Estimated by a model fitted to DFT

Q: What does estimated r2SCAN+rVV10 give for Ia-3 magnesium phosphide (100) deposited on Ibam silicon diselenide (010)?
A: The work of separation W_sep is 0.4 J m-2.

Q: What does estimated r2SCAN+rVV10 give for Fm-3m Ir(100) on P-6m2 TaN(10-10)?
A: The work of separation W_sep is 3.3 J m-2.

Task: estimate the estimated r2SCAN+rVV10 result for Pm-3m Ni3Si(111) on I4/mmm VNi3(001).
Answer: work of separation W_sep 4.9 J m-2

Task: estimate the estimated r2SCAN+rVV10 result for dimolybdenum carbide (110) with a lead(111) overlayer (remark: this method has passed no lab check, and failed one on pairs that react).
Answer: work of separation W_sep 2.3 J m-2

Task: estimate the estimated r2SCAN+rVV10 result for Ibam Na3AgO2(110) deposited on F-43m indium phosphide (100).
Answer: work of separation W_sep 1.3 J m-2

Q: What does estimated r2SCAN+rVV10 give for R-3m Ba2NF(0001) on I41/amd TiO2(101)?
A: The work of separation W_sep is 1.1 J m-2.

Q: What does estimated r2SCAN+rVV10 give for C2/m niobium diarsenide (20-1) deposited on Fm-3m titanium nitride (100)?
A: The work of separation W_sep is 1.4 J m-2.

Task: estimate the estimated r2SCAN+rVV10 result for Im-3m sodium(110) deposited on Pbcn dimolybdenum carbide (111).
Answer: work of separation W_sep 1.5 J m-2

Q: What does estimated r2SCAN+rVV10 give for Immm Nb3B4(001) on Pnma LaAsTe(100) (remark: this method failed a lab check: work of separation)?
A: The work of separation W_sep is 2.2 J m-2.

Task: estimate the estimated r2SCAN+rVV10 result for Fm-3m copper(100) deposited on Fm-3m lead(100).
Answer: work of separation W_sep 2 J m-2

Task: estimate the estimated r2SCAN+rVV10 result for P-6m2 tungsten carbide (11-20) deposited on P6_3/mmc boron nitride (0001) (remark: this method failed a lab check: work of separation).
Answer: work of separation W_sep 0.7 J m-2

Q: What does estimated r2SCAN+rVV10 give for Pm-3m HoTl(110) deposited on P2/c scandium tantalate (110) (remark: this method failed a lab check: work of separation)?
A: The work of separation W_sep is 1.8 J m-2.

Q: What does estimated r2SCAN+rVV10 give for P4_132 Nb3Al2C(100) deposited on Pbcn ditungsten carbide (111)?
A: The work of separation W_sep is 5.2 J m-2.

Q: What does estimated r2SCAN+rVV10 give for Pnma palladium monogermanide (011) deposited on Fm-3m copper(111)?
A: The work of separation W_sep is 2.4 J m-2.

Q: What does estimated r2SCAN+rVV10 give for Au(001) on PtSi(011) (MnP structure) (remark: this method has passed no lab check, and failed one on pairs that react)?
A: The work of separation W_sep is 2.5 J m-2.

Task: estimate the estimated r2SCAN+rVV10 result for Fm-3m PtSn2(111) on Pbca PdS2(001) (remark: this method failed a lab check: work of separation).
Answer: work of separation W_sep 0.5 J m-2

Task: estimate the estimated r2SCAN+rVV10 result for potassium tantalate (110) with an yttrium(0001) overlayer (remark: this method failed a lab check: a work of adhesion's change between two substrates).
Answer: work of separation W_sep 2.4 J m-2

Task: estimate the estimated r2SCAN+rVV10 result for Fm-3m PtIn2(111) deposited on I4/mmm indium(001).
Answer: work of separation W_sep 1.3 J m-2

Task: estimate the estimated r2SCAN+rVV10 result for Pm-3m strontium titanate (100) deposited on C2/c Y2MoO6(100).
Answer: work of separation W_sep 1.5 J m-2

Q: What does estimated r2SCAN+rVV10 give for P6_3/mmc Al5C3N(0001) deposited on Fm-3m calcium oxide (100)?
A: The work of separation W_sep is 0.8 J m-2.

Task: estimate the estimated r2SCAN+rVV10 result for R-3m PdCoO2(01-15) deposited on Fm-3m cesium hexachlorostannate (111) (remark: this method failed a lab check: work of separation).
Answer: work of separation W_sep 0.7 J m-2

Task: estimate the estimated r2SCAN+rVV10 result for R-3m cesium dichloroiodide (10-11) deposited on I222 Ag2BaSnS4(010).
Answer: work of separation W_sep 0.5 J m-2

Task: estimate the estimated r2SCAN+rVV10 result for Cmce Ba5Sb4(100) deposited on Fm-3m rubidium chloride (100).
Answer: work of separation W_sep 0.3 J m-2

Q: What does estimated r2SCAN+rVV10 give for Pnma platinum silicide (100) deposited on P-6m2 molybdenum phosphide (0001)?
A: The work of separation W_sep is 4.3 J m-2.

Q: What does estimated r2SCAN+rVV10 give for Fm-3m silver(100) deposited on P6_3mc lead iodide (0001) (remark: this method failed a lab check: work of separation)?
A: The work of separation W_sep is 0.4 J m-2.

Task: estimate the estimated r2SCAN+rVV10 result for C2/c Cu6Sn5(110) deposited on I4/mmm protactinium(101).
Answer: work of separation W_sep 3.1 J m-2

Task: estimate the estimated r2SCAN+rVV10 result for Fm-3m ScS(100) on P-3m1 Pr2O3(01-11) (remark: this method failed a lab check: work of separation).
Answer: work of separation W_sep 1.1 J m-2

Task: estimate the estimated r2SCAN+rVV10 result for P-6m2 tungsten carbide (10-11) deposited on Pm-3m TmMg(110).
Answer: work of separation W_sep 3.3 J m-2

Q: What does estimated r2SCAN+rVV10 give for I-42d zinc germanium arsenide (101) deposited on R-3m AgScO2(0001)?
A: The work of separation W_sep is 1.9 J m-2.

Q: What does estimated r2SCAN+rVV10 give for I4/mmm TiH2(101) on Cmcm TaB(010)?
A: The work of separation W_sep is 3.7 J m-2.

Q: What does estimated r2SCAN+rVV10 give for Fm-3m actinium dihydride (111) deposited on Pm-3n Mo3Ga(111)?
A: The work of separation W_sep is 2.7 J m-2.

Task: estimate the estimated r2SCAN+rVV10 result for P4/nmm zirconium monosulfide (001) deposited on I4/mmm protactinium(101).
Answer: work of separation W_sep 2 J m-2